Estimates, from a fitted model

For each compound: ML-estimated band gap [electron volts]; ML-estimated heat conductivity [W/(m K)]; ML-estimated formation enthalpy per atom [eV/at.]; ML-estimated Debye temperature Θ_D [K]
H6PbNOF3: 4.88, 0.78, -1.22, 270
cubic Al3Te4 (I-43d, no. 220): 1.97, 1.9, -0.65, 200
RbH2Br0.12I2.88O9: 3.95, 0.75, -0.71, 220
monoclinic Na5Ti0.8Si0.2As3 (P2_1/c, no. 14): 1.00, 1.3, -0.65, 260
YV0.8P0.2O4: 3.68, 7.0, -3.21, 480
AlBa2CuTe4: 1.65, 0.8, -1.22, 190
PdRb2Se10: 1.47, 0.77, -0.43, 160
Mn0.3Cd0.7Sb: 0.27, 4.0, -0.11, 170
tetragonal Sr2Nb0.6Co0.4O4 (I4/mmm, no. 139): 2.23, 1.5, -2.99, 440
Hg2.94Co0.06Te2Cl2: 2.45, 0.32, -0.49, 120
Ag3Br9Ho2: 3.61, 0.39, -1.45, 130
CaFeOTe: 1.63, 3.0, -1.67, 270
Cs13Sc2N2Cl13: 3.50, 0.38, -2.00, 140
LaBi0.94B0.06Fe2O6: 2.15, 2.8, -2.19, 380
NiC1.9Si0.1N2: 2.27, 5.6, 0.26, 320
monoclinic Rb3Tb1.9Er0.1DyTe6 (C2/m, no. 12): 2.08, 1.1, -1.56, 170
Sr0.15Ba2.85In2As4O16: 3.58, 2.1, -2.18, 330
Tm2Sc2CoS7: 1.37, 1.6, -1.93, 320
K2Ga3AgSe1.8O4.2: 2.50, 1.4, -1.62, 270
Dy2S6TiZn: 1.14, 1.0, -1.78, 310
Fe2.86Ti0.14O4: 1.50, 6.0, -1.75, 530
Fe2GdO6P: 2.96, 2.4, -2.56, 440
LaAl0.9Ga0.1O3: 5.61, 7.3, -3.65, 550
FLuO: 7.20, 5.7, -4.18, 380